Machine-learning estimates, not calculations

BAs (110) [F-43m]/NdScO3 (001) [Pnma] | ML-predicted r²SCAN+rVV10 | interface separation energy 1.72 J m⁻²
Nb (110) coating on ZnO (11−20) (wurtzite type) | ML-predicted r²SCAN+rVV10 (remark: this method failed a lab check: a work of adhesion's change between two substrates) | work of interfacial separation per unit area 2.54 J m⁻²
PdGe (111) [Pnma]/MgB2 (10-11) [P6/mmm] | ML-predicted r²SCAN+rVV10 | interface separation energy 2.19 J m⁻²
P63/mmc Pm(0001) on Fm-3m NbC(100) | ML-predicted r²SCAN+rVV10 | interface separation energy 2.64 J m⁻²
Hf3AlN (001) [Cmcm]/TiSi (001) [Pnma] | ML-predicted r²SCAN+rVV10 | interface separation energy 2.91 J m⁻²
AlB2 (10-12) [P6/mmm]/PbS (111) [Fm-3m] | ML-predicted r²SCAN+rVV10 (remark: this method failed a lab check: work of separation) | interface separation energy 0.63 J m⁻²
NbTe4 (110) [P4/mcc]/In (110) [I4/mmm] | ML-predicted r²SCAN+rVV10 | interface separation energy 0.69 J m⁻²
Fm-3m HoTe(100) on P63/mmc Ru2B3(10-10) | ML-predicted r²SCAN+rVV10 | interface separation energy 2.25 J m⁻²
Fd-3m LiZn(111) on Im-3m Na(110) | ML-predicted r²SCAN+rVV10 | interface separation energy 0.63 J m⁻²
MgO2H2 (0001) [P-3m1]/ZnO (10-10) [P63mc] | ML-predicted r²SCAN+rVV10 | interface separation energy 0.99 J m⁻²
HfSiS (001) [P4/nmm]/Hf2Si (101) [I4/mcm] | ML-predicted r²SCAN+rVV10 | interface separation energy 1.34 J m⁻²
Mo2GaC (0001) [P63/mmc]/Pd3Te2 (110) [Cmcm] | ML-predicted r²SCAN+rVV10 | interface separation energy 3.61 J m⁻²
NbRuSb (100) [F-43m]/BeS (110) [F-43m] | ML-predicted r²SCAN+rVV10 | interface separation energy 0.83 J m⁻²
Ir3Si4 (100) [Pnma]/TiGa3 (001) [I4/mmm] | ML-predicted r²SCAN+rVV10 | interface separation energy 3.14 J m⁻²
Mg2Sn (110) [Fm-3m]/Ge (110) [Fd-3m] | ML-predicted r²SCAN+rVV10 | interface separation energy 1.35 J m⁻²
ZnGeO3 (0001) [R-3]/CdSe (0001)B [P63mc] | ML-predicted r²SCAN+rVV10 | interface separation energy 0.78 J m⁻²